Approximate values from a learned model for possibly hypothetical materials

Formula, Symmetry, System, Theory, Remark, Result
Os3Y on amorphous ZrO2, -, -, ML-DFT (r2SCAN), a learned potential made the glass; this method failed a lab check, effective work function (EWF) 3.7 eV
Al0.8125In0.1875Sb/InSb0.25As0.75 on GaSb(001), -, -, ML-HSE06 with spin–orbit coupling, this method failed a lab check, barrier height for holes going from In0.1875Al0.8125Sb to InAs0.75Sb0.25 0.1 eV
AlHoB4, #65, "Ho–Al antisite pair, charge: 0", ML-DFT (r2SCAN), -, close anti-site pair energy 2.9 eV
RaTeO4, #60, -, ML-DFT (r2SCAN), -, static dielectric constant ε_0 10
LiCaTaCd2F12, P212121, Ti on Ta's site, ML-hybrid DFT (HSE06), further charges may be stable, acceptor ionization energy (-/0) 1.9 eV
silicon titanium oxide glass (Si0.85Ti0.15O2), -, -, an ML model of a learned potential, -, density 2.3 g/cc
Pd2B/Si(110) Schottky junction, -, -, ML-DFT (r2SCAN), -, interface energy per unit area -0.1 J/m^2
CoGe2(201)/TeO2(100) interface, -, -, ML-r2SCAN+rVV10 with HSE06 band edges, this method failed a lab check, Schottky barrier height for electrons 1.9 eV
Li2YScC2, R3m, C vacancy, ML-DD-RSH-CAM, further charges may be stable, acceptor ionization energy (-/0) 1.3 eV
Fe2TeSF2, #8, -, ML-DFT (r2SCAN), -, effective mass (holes) 0.9 mₑ
Sr3Ga3Ge2TaO14, P321, -, ML-DFT (r2SCAN), -, static dielectric constant ε_0 14
Cu4Rh2Cs2Si5, #139, (001) surface, ML-DFT-PBEsol, -, surface energy 0.2 J/m^2
ZrSrO, Pnma, -, ML-DFT (r2SCAN), -, G 34 GPa
VTa2N4, #119, "neutral Vac_N, at the N-rich extreme", ML-DFT (r2SCAN), -, energy of formation 2.2 eV
Ge3PbS8F48, #12, -, ML-r2SCAN+rVV10, -, G 6 GPa
Cr3CN, #63, -, ML-hybrid DFT (HSE06), -, predicted bandgap 0.0 eV
Te–Se glass (19 at.% Te and 81 at.% Se), -, -, ML-hybrid DFT (HSE06), a learned potential made the glass, predicted E_g (without band tails) 1.8 eV
Mo2B/β-Ga2O3(010) Schottky junction, -, -, ML-r2SCAN with HSE06 band edges, this method failed a lab check, Schottky barrier height for electrons 0.5 eV
W4SiB, #124, -, ML-DFT (r2SCAN), -, B_0 317 GPa
monolayer MoSi2N4 on TiS2, -, -, ML-r2SCAN+rVV10 with HSE06 band edges, this method failed a lab check, Schottky barrier height for electrons 1.9 eV
ZrC(100)/ML Bi2Te3, -, -, ML-r2SCAN+rVV10, -, unrelaxed separation energy per unit area 0.5 J/m^2
TaCrO3, #9, -, ML-r2SCAN+U, -, predicted bandgap 0.6 eV
H15C14N, #29, -, ML-hybrid DFT (HSE06), -, predicted bandgap 4.5 eV
In0.9375Al0.0625As0.875Sb0.125/Al0.625Ga0.375As0.125Sb0.875 on InP(110), -, -, ML-HSE06 with spin–orbit coupling, this method failed a lab check, barrier height for holes going from In0.9375Al0.0625As0.875Sb0.125 to Al0.625Ga0.375As0.125Sb0.875 -0.2 eV